compound, symmetry, theory, remark, result
amorphous Si0.43Al0.31Sr0.26Ox, -, ML-r²SCAN, a learned potential made the glass, formation energy per atom -3.1 eV per atom
MnRu4Zr5, P4/mmm, ML-r2SCAN+rVV10, -, modulus of rigidity 81 GPa
Ga5MgPd, P4/mmm, ML-r²SCAN, -, compression modulus 75 GPa
GaCsTeF6, P3, ML-r²SCAN, -, electron effective mass m* 2.2 m0